Machine-learning estimates, not calculations

ML-estimated hybrid DFT (HSE06) predicts that Be on Si's site next to S on Si's site in 4H-SiC (space group P63mc) has a binding energy (positive if they attract) (Be_Si(-2) + S_Si(+1) → Be_Si–S_Si(-1)) of 1.26 eV.

surrogate hybrid DFT (HSE06) predicts that the K(i)–La(Zr) pair in HfZrO4 (space group Pc, no. 7) (atomically ordered alloy) has a binding energy (positive if they attract) (La_Zr(0) + K_i(+1) → La_Zr–K_i(+1)) of 0.17 eV.

ML-hybrid DFT (HSE06) gives Br on O's site next to Sr on Hf's site in monoclinic HfO2 (space group P21/c) a binding energy (positive if they attract) (Br_O(+3) + Sr_Hf(0) → Br_O–Sr_Hf(+3)) of 1.29 eV.

ML-estimated hybrid DFT (HSE06) gives the K(i)–Fe(i) pair in Si a binding energy (positive if they attract) (Fermi level at the conduction band's bottom) of 0.19 eV.

surrogate hybrid DFT (HSE06) gives the Re(Al)–Be(Al) pair in alpha-Al2O3 a binding energy (positive if they attract) (Fermi level at the valence band's top) of -0.63 eV.

estimated hybrid DFT (HSE06) gives an interstitial C atom adjacent to Cu on the B site in hexagonal BN a binding energy (positive if they attract) (Fermi level at mid-gap) of 2.66 eV.